Estimated by a model fitted to DFT

* α-Al2O3, complex of the Si_Al substitutional defect and an extra Co atom between lattice sites at nearest-neighbour separation: surrogate HSE06 (remark: shallow levels aren't counted) -1/-2 level relative to the VBM 7.18 eV
* zinc-blende SiGe (space group F-43m), B_Si-S_Si complex, an ordered alloy: ML-estimated HSE06 (remark: shallow levels aren't counted) 0/-1 charge-state transition energy above the VBM 0.98 eV
* hexagonal La2O3 (space group P-3m1), extra, interstitial H atom paired with an extra, interstitial N atom: surrogate HSE06 (remark: shallow levels aren't counted) thermodynamic +4/+3 level above the valence band 1.12 eV
* 4H-SiC, N at an interstitial site directly beside one Cr atom in place of a host Si atom: estimated HSE06 (remark: shallow levels aren't counted) transition level above valence band (+2/+1) 0.09 eV
* ZrSiO4 (space group I41/amd), La on Si's site next to Ti on Zr's site: ML-estimated HSE06 (remark: shallow levels aren't counted) position of the -1/-2 level above the VBM 4.48 eV
* hafnon, HfSiO4, substitutional Sn on the Hf site and B at a site normally held by Si on neighbouring sites: ML-estimated HSE06 (remark: shallow levels aren't counted) transition level above valence band (+1/0) 0.65 eV
* baddeleyite-type HfO2, Ag on Hf's site next to Ag on Hf's site: surrogate HSE06 (remark: shallow levels aren't counted) location of ε(-3/-4) above the valence band edge 2.2 eV
* orthorhombic Si2N2O, nearest-neighbour pair of substitutional Fe on the Si site and Te on the N sublattice: surrogate HSE06 (remark: shallow levels aren't counted) +2/+1 thermodynamic level (from VBM) 0.44 eV